According to ML-r2SCAN+rVV10, monolayer PdS$_{2}$ contacted by Co(10$\bar{1}$0) has an unrelaxed W$_{sep}$ of 2.86 J m⁻². According to ML-r2SCAN+rVV10, amorphous Sn$_{0.69}$In$_{0.23}$Ga$_{0.08}$O$_{x}$ (remark: a learned potential made the glass) has an elastic modulus of 125 GPa. According to ML-G0W0 with spin-orbit coupling, Gd$_{2}$HgS$_{4}$ [P4$_{1}$2$_{1}$2, tetragonal] has a predicted band gap of 2.44 eV. At the ML-r2SCAN level, the SmBi(BO$_{3}$)$_{2}$ (13$\bar{4}$1) surface [R$\bar{3}$, rhombohedral] (remark: 4f levels left out) shows an ionisation energy of 6.05 eV.